Neural-network predictions for real and hypothetical materials

Bi1 O8 Rb3 V2 (space group P-3m1) was studied in ML-r²SCAN, where its r2SCAN gap without the coupling equals 3.61 eV.
Within ML-r²SCAN with HSE06 band edges, Cr incorporated on the Sc sublattice in scandium tungsten nitride (ScWN3) (space group R3c) (remark: further charges may be stable) is found to have a transition level below conduction band (+1/0) of 1.58 eV.
B1 Mg1 N1 O1 (space group P2_1/c) (at 300 K) was studied in ML-r²SCAN, where its lattice thermal diffusivity equals 5.5 mm²/s.
C4H14AlCu (space group Pnma) was studied in ML-r²SCAN+rVV10, where its distance to the next conduction band equals 0.07 eV.
CaMoPtSn intermetallic (space group R3m) was studied in ML-r²SCAN, where its reflectance (650 nm) equals 47.8 %.
Ca3 Cu20 La6 Pr2 Si2 (space group R-3m) was studied in ML-r²SCAN, where its width of hyperbolic range equals 0.000 eV.
Mg incorporated on the Li sublattice in In2 Li1 S4 Te1 (space group Cm) (in the growth that favours it most) was studied in ML-r²SCAN with HSE06 band edges (remark: further charges may be stable), where its formation energy with Fermi level at valence band top (charge 0) equals 0.61 eV.
Within ML-r²SCAN, MgCuRh intermetallic (space group P-6m2) is found to have a transverse sound speed of 2.63 km/s.
Within ML-r²SCAN, Zr3NiIn intermetallic (space group C2/m) is found to have an estimated band gap with spin-orbit coupling of 0.00 eV.
Within ML-r²SCAN, IrPSe (space group P213) is found to have a vibrational free energy (200 K) of 33.9 meV/atom.
Within ML-r²SCAN+rVV10, Ca4BiI5 (space group C2/m) is found to have a longitudinal sound speed of 2.86 km/s.
MgZn2O3 (space group Cc) was studied in ML-r²SCAN + spin-orbit coupling, where its valence spin splitting equals 0.02 meV.
Within ML-r²SCAN, F2 Fe2 Mn2 O1 Se2 (space group I4/mmm) is found to have a highest phonon frequency of 506 cm-1.
GaTeAsPd3 (space group R-3m) was studied in ML-r²SCAN, where its states at Fermi level with spin-orbit coupling equals 0.461 per eV per atom.
Within ML-r²SCAN shifted to the HSE06 gap, calcium uranium copper sulfide (Ca3UCu6S8) (space group P2_1/m) is found to have a refractive index at 589 nm of 2.84.
Within ML-r²SCAN, CoRh8 intermetallic (space group I4/mmm) is found to have a cohesive energy of 5.38 eV/atom.
Within ML-r²SCAN+U, gallium phosphate (space group P2_1/c) (at 300 K) is found to have an isochoric heat capacity of 2.19 MJ/(m³ K).
Ge7 O16 Pb2 (space group R-3) was studied in ML-HSE, where its reflectance below the gap equals 0.098.
Within ML-r²SCAN, LaRu2 (space group P63/mmc) is found to have a colour CIELAB (L*) of 83.1.
magnesium iron chromium oxide (Mg2Fe3CrO8) (space group P31c) was studied in ML-r²SCAN+U shifted to the HSE06 gap, where its refractive index at 589 nm (across c) equals 2.15.
Within ML-r²SCAN, strontium copper scandium selenide (SrCuScSe3) (space group Cmcm) (at 300 K) is found to have a median speed (heat carriers) of 2.11 km/s.
SrHfN2(10-14) (R-3m) with a LiBr(100) (Fm-3m) overlayer, fit 2 was studied in ML-r²SCAN+rVV10, where its interface dipole equals 1.01 eV.
Within ML-r²SCAN, calcium scandium aluminum sulfide (CaScAlS4) (space group Cmcm) (at 300 K) is found to have a lattice thermal conductivity (c) of 6.6 W/(m K).
Within ML-r²SCAN+rVV10 and r²SCAN, aluminum indium gallium arsenide (Al3In2GaAs6) (space group I-42d) is found to have a hole polaron binding of 9.7 meV.
Within ML-r²SCAN, Mg2Ga2Ca (space group Cmmm) is found to have a permittivity at 633 nm (ε2) of 19.2.
thallium iron iodide (Tl3FeI5) (space group P2_1/m) was studied in ML-r²SCAN+U+rVV10, where its lead of parallel spins over the best other order equals -3 meV per magnetic atom.
Within ML-r²SCAN + spin-orbit coupling, Au7 Ca7 Na7 Se23 Sn1 (space group C2) is found to have a r2SCAN gap with the coupling of 1.19 eV.
Within ML-r²SCAN, SrAg3Cd2 intermetallic (space group P6_3/mmc) is found to have a mean interband ε2 from 800 to 2500 nm of 32.4.
Within ML-r²SCAN+U shifted to the HSE06 gap, Ag1 F6 Ge1 Ni1 (space group C2/c) is found to have an estimated onset above band gap of 0.309 eV.
LaBe4Mg intermetallic (space group F-43m) was studied in ML-r²SCAN, where its resistivity times mean free path equals 18.6 ×10⁻¹⁶ Ω m².
MgNbO2 (space group Fd-3m) was studied in ML-r²SCAN+U and HSE06, where its strongest infrared line's intensity equals 1320 km/mol.
Within ML-r²SCAN+rVV10 shifted to the HSE06 gap, Hg2 Si1 Te4 (space group I-4) is found to have a birefringence at long wavelengths of 0.055.